Surrogate-model predictions for materials that may not exist

According to ML-r2SCAN+rVV10 with HSE06 band edges, a hexagonal AlB₂(0001)/normal spinel MgIn₂S₄(100) Schottky contact (remark: this method failed a lab check) has an n-type Schottky barrier height of 0.3 eV.

According to ML-r2SCAN+rVV10 with HSE06 band edges, a hexagonal C(0001)/cubic PbS(100) Schottky contact (remark: this method failed a lab check) has an n-type Schottky barrier height of 0.3 eV.